Machine-learning estimates (not first-principles results)

Crystal  Method  Remark  Rigid work of separation [J m⁻²]
largely disordered GaW/zirconia interface, with 7 O/nm² at the interface  ML-DFT-r2SCAN  a learned potential made the glass  2.63
Ta3Be on amorphous HfO2 with 7 O/nm² between them  ML-DFT-r2SCAN  a learned potential made the glass  2.90
largely disordered BeIr on amorphous ZrO2  ML-DFT-r2SCAN  a learned potential made the glass  3.24
crystalline MoWC2/zirconia interface, with 7 O/nm² at the interface  ML-DFT-r2SCAN  a learned potential made the glass  2.77
BiMg/hafnium oxide interface  ML-DFT-r2SCAN  a learned potential made the glass  1.66
crystalline NiTa on amorphous Al2O3 with 7 O/nm² between them  ML-DFT-r2SCAN  a learned potential made the glass  2.15
Rh3Hf/alumina interface  ML-DFT-r2SCAN  a learned potential made the glass  1.96
Lu3Ti on amorphous SiO2  ML-DFT-r2SCAN  a learned potential made the glass  3.62
crystalline Nb3MoC4/alumina interface  ML-DFT-r2SCAN  a learned potential made the glass  1.07
largely disordered CdPt on amorphous ZrO2  ML-DFT-r2SCAN  a learned potential made the glass  1.38
Zn3Al/hafnium oxide interface  ML-DFT-r2SCAN  a learned potential made the glass  1.41
largely disordered cadmium/alumina interface, with 7 O/nm² at the interface  ML-DFT-r2SCAN  a learned potential made the glass  2.98